Estimates from a network trained on simulations for known or invented materials (not first-principles results)

- monolayer PtS2 on Mo(110): ML-r2SCAN+rVV10 with HSE06 band edges (remark: this method failed a lab check) φ_Bn 1.30 eV
- 1L-HfSe2/Pd(100) interface: ML-r2SCAN+rVV10 with HSE06 band edges (remark: this method failed a lab check) φ_Bn 0.39 eV
- 1L-h-BN/Ir(110) interface: ML-r2SCAN+rVV10 with HSE06 band edges (remark: this method failed a lab check) φ_Bn 2.42 eV
- 1L-h-BN/Mo(110) interface: ML-r2SCAN+rVV10 with HSE06 band edges (remark: this method failed a lab check) φ_Bn 2.07 eV
- monolayer WSSe (S side down) on Ti2CCl2: ML-r2SCAN+rVV10 with HSE06 band edges (remark: this method failed a lab check) φ_Bn 0.72 eV
- 1L-ZrS2/VN(100) interface: ML-r2SCAN+rVV10 with HSE06 band edges (remark: this method failed a lab check) φ_Bn 0.31 eV
- 1L-h-BN/As(01-12) interface: ML-r2SCAN+rVV10 with HSE06 band edges (remark: this method failed a lab check) φ_Bn 3.27 eV
- 1L-PtSe2/Ti(10-11) interface: ML-r2SCAN+rVV10 with HSE06 band edges (remark: this method failed a lab check) φ_Bn 1.68 eV
- 1L-Bi2Te3/TaSe2 interface: ML-r2SCAN+rVV10 with HSE06 band edges (remark: this method failed a lab check) φ_Bn 0.32 eV
- 1L-PdSe2/Cu(110) interface: ML-r2SCAN+rVV10 with HSE06 band edges (remark: this method failed a lab check) φ_Bn 0.87 eV
- 1L-SnSe/Pb(110) interface: ML-r2SCAN+rVV10 with HSE06 band edges (remark: this method failed a lab check) φ_Bn 0.60 eV
- monolayer WSSe (Se side down) on Zn(0001): ML-r2SCAN+rVV10 with HSE06 band edges (remark: this method failed a lab check) φ_Bn 0.84 eV
- 1L-ZrS2/Ta2Se interface: ML-r2SCAN+rVV10 with HSE06 band edges (remark: this method failed a lab check) φ_Bn 0.26 eV
- 1L-GaS/RhTe2 interface: ML-r2SCAN+rVV10 with HSE06 band edges (remark: this method failed a lab check) φ_Bn 1.34 eV
- 1L-ZrNCl/Re(0001) interface: ML-r2SCAN+rVV10 with HSE06 band edges (remark: this method failed a lab check) φ_Bn 0.08 eV
- 1L-SnO/AuAl2(111) interface: ML-r2SCAN+rVV10 with HSE06 band edges (remark: this method failed a lab check) φ_Bn 1.62 eV
- 1L-WS2/Mg(10-10) interface: ML-r2SCAN+rVV10 with HSE06 band edges (remark: this method failed a lab check) φ_Bn 0.39 eV
- 1L-MoSe2/Hf(10-10) interface: ML-r2SCAN+rVV10 with HSE06 band edges (remark: this method failed a lab check) φ_Bn 0.87 eV
- 1L-TiS3/HfN(100) interface: ML-r2SCAN+rVV10 with HSE06 band edges (remark: this method failed a lab check) φ_Bn 0.07 eV
- 1L-MoSe2/Sc(0001) interface: ML-r2SCAN+rVV10 with HSE06 band edges (remark: this method failed a lab check) φ_Bn 0.71 eV
- monolayer PdSe2 on Ru(0001): ML-r2SCAN+rVV10 with HSE06 band edges (remark: this method failed a lab check) φ_Bn 1.07 eV
- 1L-BiOCl/Al(110) interface: ML-r2SCAN+rVV10 with HSE06 band edges (remark: this method failed a lab check) φ_Bn -0.41 eV
- monolayer GaSe on Ru(0001): ML-r2SCAN+rVV10 with HSE06 band edges (remark: this method failed a lab check) φ_Bn 0.90 eV
- 1L-WSi2N4/PtTe interface: ML-r2SCAN+rVV10 with HSE06 band edges (remark: this method failed a lab check) φ_Bn 1.73 eV
- 1L-PtSe2/ZrTe2 interface: ML-r2SCAN+rVV10 with HSE06 band edges (remark: this method failed a lab check) φ_Bn 0.90 eV
- 1L-HfS2/Rh(111) interface: ML-r2SCAN+rVV10 with HSE06 band edges (remark: this method failed a lab check) φ_Bn 0.55 eV
- 1L-InSe/TaSe2 interface: ML-r2SCAN+rVV10 with HSE06 band edges (remark: this method failed a lab check) φ_Bn 1.41 eV
- 1L-HfS2/Mo(100) interface: ML-r2SCAN+rVV10 with HSE06 band edges (remark: this method failed a lab check) φ_Bn 0.44 eV
- 1L-GaTe/PdBi2 interface: ML-r2SCAN+rVV10 with HSE06 band edges (remark: this method failed a lab check) φ_Bn 0.38 eV
- 1L-MoSSe (Se side down)/NbS2 interface: ML-r2SCAN+rVV10 with HSE06 band edges (remark: this method failed a lab check) φ_Bn 1.84 eV
- 1L-SnSe2/Au(110) interface: ML-r2SCAN+rVV10 with HSE06 band edges (remark: this method failed a lab check) φ_Bn 0.03 eV
- monolayer WS2 on Ir(111): ML-r2SCAN+rVV10 with HSE06 band edges (remark: this method failed a lab check) φ_Bn 0.86 eV